Learned estimates of DFT results for known or invented materials (not first-principles results)

ML-r2SCAN+U gives the gallium hafnium molybdenum oxide GaHfMoO6 (space group No. 102) (at 300 K) an isotopically pure lattice thermal conductivity of 6.8 W/(m K).

ML-r2SCAN+rVV10 gives double-layer SiPS3 (remark: this method failed a lab check) a work of separation of 0.232 J/m².

ML-DFT-r2SCAN predicts that Na7YTi2As6 (space group Pm) has a bulk modulus of 35.2 GPa.

ML-r2SCAN+rVV10 gives GaSnBi2 (space group P4/mmm) a bulk modulus of 53 GPa.

ML-DFT-HSE06 gives aluminum replacing germanium in Ga4GeSb2Te (space group No. 121) (remark: further charges may be stable) a transition level above valence band (0/-1) of 0.00 eV.

ML-DFT-HSE06 gives FeO6Sb2 (space group No. 136) an electronic permittivity of 4.28.

ML-DFT-r2SCAN predicts that the (0 0 1) surface of lanthanum rhodium antimonide LaRhSb (space group No. 109) has a surface energy of 1.13 J/m2.

ML-DFT-HSE06 gives the (1 -1 0) O32Pb2Si15 surface (space group No. 1) (from the bulk band edges) an ionization potential of 8.38 eV.

ML-DFT-r2SCAN gives the calcium yttrium gallium antimonide Ca2YGa6Sb3 (space group No. 187) a formation energy of -0.54 eV/atom.

ML-r2SCAN with HSE06 band edges gives InGaP2(001) contacted by Hf5Sn3 (remark: this method failed a lab check) an electron barrier of 0.81 eV.

ML-r2SCAN on a learned potential's paths gives vacancy-mediated copper self-diffusion in stannite copper cadmium germanium sulfide (ion charge: 1, path: the easiest) a migration barrier of 1.10 eV.

ML-DFT-r2SCAN predicts that NbRe on amorphous HfO2 (remark: a learned potential made the glass) has a unrelaxed work of separation of 3.08 J/m².

ML-r2SCAN+rVV10 gives a trigonal IrGe4(10-11)/orthorhombic AlTaO4(010) stack (remark: this method failed a lab check) a work of separation of 0.91 J/m².

ML-HSE06 with spin-orbit coupling where it matters, averaged at 300 K, over all directions predicts that Ag2AlBSe4 (space group No. 82) has a mean hole mass in HSE06 of 0.90 mₑ.

ML-DFT-r2SCAN gives the Zr-Ga compound ZrGa5 (space group No. 189) an estimated band gap of 0.00 eV.

ML-r2SCAN+rVV10 with HSE06 band edges predicts that the Pd(110)/1L-SnS2 contact (remark: this method failed a lab check) has an electron barrier of 0.39 eV.

ML-DFT-r2SCAN gives a neutral missing oxygen atom in silver bismuth vanadium oxide AgBi2VO6 (space group No. 143) (O-rich) a formation energy of 2.89 eV.

ML-DFT-r2SCAN predicts that TaPt9Ba2 (space group P4/mmm) has a plasma frequency of 3.22 eV.

ML-DFT-r2SCAN predicts that FGa3Ge3Li4O12 (space group No. 218) (at 300 K) has an isotopically pure lattice thermal conductivity of 8.8 W/(m K).

ML-r2SCAN+rVV10 with HSE06 band edges predicts that a film of cubic Cu3NbSe4(110) on tetragonal CuInS2(101) has a valence offset (film less substrate) of 0.05 eV.

ML-DFT-r2SCAN gives the V-Mo-Ru compound V6MoRu5 (space group No. 65) a plasma frequency of 4.55 eV.

ML-r2SCAN+U predicts that the magnesium niobium vanadium oxide MgNbVO6 (space group No. 11) has an electron effective mass of 5.4 m_e.

ML-DFT-HSE06 predicts that hydrogen at an interstitial site in copper indium oxide (space group No. 194) (remark: further charges may be stable) has a transition level above valence band (+1/0) of 0.81 eV.

ML-DFT-r2SCAN gives the barium silver palladium fluoride BaAg2PdF6 (space group No. 14) a bulk modulus of 51.3 GPa.